Surrogate-model predictions

Compound	Space group	System	Theory	Result
monoclinic ZrO2	P21/c	Mg on Zr's site next to W on Zr's site	ML-predicted HSE	binding energy (positive if they attract) (Mg_Zr(-2) + W_Zr(-1) → Mg_Zr–W_Zr(-3)) -0.25 eV
cubic BAs	F-43m	C on B's site next to Re on B's site	estimated HSE	binding energy (positive if they attract) (C_B(0) + Re_B(0) → C_B–Re_B(0)) 0.55 eV
wurtzite AlN	P63mc	Te on N's site next to interstitial N	surrogate HSE	binding energy (positive if they attract) (between neutral defects) 3.83 eV
diamond-cubic Ge	-	silicon-indium pair (SiGe–InGe)	ML-HSE	binding energy (positive if they attract) (Fermi level at the valence band's top) 0 eV
4H-SiC	#186	carbon-arsenic pair (CSi–AsC)	ML-HSE	binding energy (positive if they attract) (As_C(+1) + C_Si(0) + 2 e⁻ → As_C–C_Si(-1)) 1.47 eV
α-quartz SiO2	P3221	As on Si's site next to B on Si's site	estimated HSE	binding energy (positive if they attract) (As_Si(+1) + B_Si(-1) → As_Si–B_Si(0)) 1.44 eV
cubic Y2O3	#206	molybdenum-fluorine pair (MoY–FO)	ML-predicted HSE	binding energy (positive if they attract) (F_O(+1) + Mo_Y(0) → F_O–Mo_Y(+1)) 0.26 eV
alpha-GaN	-	lithium-tungsten pair (Li_i–W_Ga)	ML-estimated HSE	binding energy (positive if they attract) (W_Ga(+2) + Li_i(+1) → W_Ga–Li_i(+3)) -0.83 eV
CaF2	Fm-3m	Y on Ca's site next to interstitial Cu	ML-estimated HSE	binding energy (positive if they attract) (Y_Ca(+1) + Cu_i(+2) → Y_Ca–Cu_i(+3)) -0.8 eV
tetragonal rutile SnO2	-	iodine-cadmium pair (IO–CdSn)	ML-HSE	binding energy (positive if they attract) (Fermi level at the conduction band's bottom) 1.56 eV
monoclinic HfO2	-	manganese-boron pair (MnHf–BHf)	estimated HSE	binding energy (positive if they attract) (between neutral defects) 0.99 eV
InGaZnO4 (indium gallium zinc oxide)	#10	calcium-aluminum pair (CaGa–AlGa), chemically ordered alloy	surrogate HSE	binding energy (positive if they attract) (Fermi level at mid-gap) 0.04 eV
zinc-blende GaAs	-	titanium-indium pair (TiGa–InGa)	ML-estimated HSE	binding energy (positive if they attract) (between neutral defects) 0.02 eV
h-BN	-	nitrogen-fluorine pair (NB–FN)	estimated HSE	binding energy (positive if they attract) (F_N(+1) + N_B(0) → F_N–N_B(+1)) 3.35 eV
bixbyite Sc2O3	-	hydrogen-chlorine pair (H_i–Cl_i)	ML-HSE	binding energy (positive if they attract) (Cl_i(-1) + H_i(+1) → Cl_i–H_i(0)) 0.99 eV
zinc-blende SiGe	F-43m	Pt on Si's site next to interstitial F, an ordered alloy	surrogate HSE	binding energy (positive if they attract) (Pt_Si(0) + F_i(+1) → Pt_Si–F_i(+1)) 0.49 eV